A fitted model's guesses for known or invented materials (not first-principles results):

Within ML-DFT-r2SCAN, NaOCN (space group R3m, no. 160) is found to have a mh of 3.3 m_0.
Tl2RhBr4 (space group P4/mmm, no. 123) was studied in ML-r2SCAN+rVV10, where its mh equals 2.10 m_0.
Sr2NiTcO6 (space group P21/c) was studied in ML-r2SCAN+U, where its mh equals 3.9 m_0.
Sn6ZrO8 (space group F-43m, no. 216) was studied in ML-DFT-r2SCAN, where its mh equals 1.93 m_0.
C10H26O6P2Sn (space group P-1, no. 2) was studied in ML-DFT-r2SCAN, where its mh equals 12.6 m_0.
Sr4AsPCl2 (space group P2/m, no. 10) was studied in ML-r2SCAN+rVV10, where its mh equals 1.77 m_0.
RaLu2O4 (space group Pnma, no. 62) was studied in ML-DFT-r2SCAN, where its mh equals 2.87 m_0.
Within ML-r2SCAN+rVV10, FrMn2Cl5 (space group I4/mcm, no. 140) is found to have a mh of 9.5 m_0.
Within ML-r2SCAN+rVV10, Sn2H3CPO3Cl2 (space group P-1, no. 2) is found to have a mh of 1.93 m_0.
SrHfS3 (space group C2/m, no. 12) was studied in ML-r2SCAN+rVV10, where its mh equals 0.84 m_0.
LaCrOSe2 (space group Pnma, no. 62) was studied in ML-DFT-r2SCAN, where its mh equals 0.69 m_0.
Within ML-DFT-r2SCAN, Y2InSiCl6F7 (space group P1, no. 1) is found to have a mh of 9.3 m_0.
K5TcO6 (space group P213) was studied in ML-DFT-r2SCAN, where its mh equals 28.9 m_0.
K2UO2(Ti2O4)(SO4)·3H2O (space group P-1, no. 2) was studied in ML-r2SCAN+U, where its mh equals 11.6 m_0.
Within ML-r2SCAN+rVV10, LaCO3 (space group R-3m, no. 166) is found to have a mh of 1.59 m_0.
UTe2Br2 (space group C2/m, no. 12) was studied in ML-r2SCAN+rVV10, where its mh equals 2.84 m_0.
Within ML-DFT-r2SCAN, Ca2ScSbO6 (space group P21/m, no. 11) is found to have a mh of 2.26 m_0.
Within ML-HSE06 with spin-orbit coupling where it matters, averaged at 300 K, over all directions, K2TiO3 (space group Cmce, no. 64) is found to have an average hole effective mass (HSE06) of 5.0 m_0.
Within ML-DFT-r2SCAN, Sr6Si3C10Se2 (space group Cc) is found to have a mh of 2.10 m_0.
Within ML-r2SCAN+U, Cu3Mo3P2O14 (space group P21/c, no. 14) is found to have a mh of 7.0 m_0.
Within ML-DFT-r2SCAN, YP3O9 (space group Cmcm, no. 63) is found to have a mh of 3.5 m_0.
NiNb2O(PO4)2 (space group Pnma, no. 62) was studied in ML-r2SCAN+U, where its mh equals 3.7 m_0.
Within ML-r2SCAN+rVV10, Pb4SeO3 (space group R-3m) is found to have a mh of 0.64 m_0.
K2PdTe2 (space group Immm, no. 71) was studied in ML-DFT-r2SCAN, where its mh equals 0.93 m_0.
Li4BiNiO6 (space group C2/m) was studied in ML-DFT-r2SCAN, where its mh equals 3.4 m_0.
Within ML-r2SCAN+rVV10, ordered Zr3Sn0.5Ge0.5Se4O4 (space group I-42m, no. 121) is found to have a mh of 1.03 m_0.
Within ML-r2SCAN+U, Rb2Mn2InO6 (space group C2) is found to have a mh of 6.1 m_0.
Within ML-DFT-r2SCAN, BaTb2CuO5 (space group P4/mbm, no. 127) is found to have a mh of 5.9 m_0.
Within ML-r2SCAN+U, MgNiPt3O8 (space group R-3m, no. 166) is found to have a mh of 3.4 m_0.
Within ML-DFT-r2SCAN, Cs3Ca2Rh5F24 (space group Ccc2, no. 37) is found to have a mh of 28.7 m_0.
Cs8MnSb2PbCl24 (space group P4/mmm, no. 123) was studied in ML-r2SCAN+U+rVV10, where its mh equals 2.40 m_0.
Within ML-r2SCAN+rVV10, Ga2S3 (space group Pbam, no. 55) is found to have a mh of 1.42 m_0.